Surrogate-model predictions for possibly hypothetical materials (not calculations).

Compound & Space group & System & Theory & Remark & Result \\
\hline
ScZn3 & Pm-3m & (221) surface plane & ML-r²SCAN & - & γ_surf 1.3 J/m2 \\
barium orthosilicate & P21/c & point defect F_O, Δμ at the growth limit of lowest defect ΔHf & ML-r²SCAN with HSE06 band edges & further charges may be stable & midgap formation energy 0.1 eV \\
KZn3InS5 & P1 & point defect V_Zn, Δμ at the growth limit of lowest defect ΔHf & ML-r²SCAN with HSE06 band edges & further charges may be stable & midgap formation energy 1.1 eV \\
Ca5Sb4 & Cmce & - & ML-r²SCAN+rVV10 & - & estimated band gap 0.0 eV \\
R-3c Al2O3(0001) deposited on C2/m As2Te3(001) & - & - & ML-r²SCAN+rVV10 with HSE06 band edges & - & VBM of the film relative to the substrate -2.4 eV \\
GdCuZnAs2 & Pc & - & ML-r²SCAN & - & electron band mass 0.4 m_e \\
LiTlGe7 & P-43m & neutral point defect V_Li, μ_Li at the Li-rich limit & ML-r²SCAN & - & E_form 1.2 eV \\
R-3m CuCrO2(1-102) deposited on F-43m YNiBi(110) & - & - & ML-r²SCAN+rVV10 with HSE06 band edges & - & VBM of the film relative to the substrate -1.9 eV \\
amorphous SiO2/HfO2 stack with a layer of lead oxide & - & - & ML-r²SCAN & a learned potential made the glass; this method failed a lab check; the HfO2 is largely crystalline & ΔVt -0.91 V \\
SnGeS4 & Aea2 & interstitial H & ML-r²SCAN+rVV10 with HSE06 band edges & further charges may be stable & (+1/0) charge transition level above the VBM 2.0 eV \\
F2Ir2Tl & C2/c & (101) surface plane & ML-RPBE & - & adsorption energy of OH calculated with the RPBE functional 0.4 eV \\
CoRuAs6 & C2/m & - & ML-r²SCAN & - & plasma energy 1.5 eV \\
KGaGeS4 & P212121 & - & ML-r²SCAN+rVV10 & - & compression modulus 23 GPa \\
LaY2Mg3 & P4/mmm & - & ML-r²SCAN & - & plasma energy 2.9 eV \\
BeCdSi2P4 & I-42m & (110) surface plane & ML-r²SCAN & - & γ_surf 0.8 J/m2 \\
Cd4OS3 & P-43m & diffusion of interstitial S, path: the easiest & ML-r²SCAN+rVV10 on a learned potential's paths & - & migration barrier 0.7 eV \\